Learned estimates of DFT results for materials that may not exist.

ML-r²SCAN+rVV10 gives the ordered Pd$_{2}$In$_{0.5}$Al$_{0.5}$ (1 0 0) surface in Pmc2$_{1}$, #26 a surface formation energy of 1.75 J/m2. ML-r²SCAN predicts that the BaAu/HfO$_{2}$ interface, with 7 interfacial O atoms per nm² (remark: a learned potential made the glass) has an unrelaxed W$_{sep}$ of 2.88 J/m2. ML-r²SCAN predicts that YAg on GaP(110) has an interface energy E$_{int}$ of -1.29 J/m2. ML-r²SCAN+U predicts that SrCo(CO$_{3}$)$_{2}$ in P$\bar{1}$, #2 has an average electron effective mass of 18.8 m_0.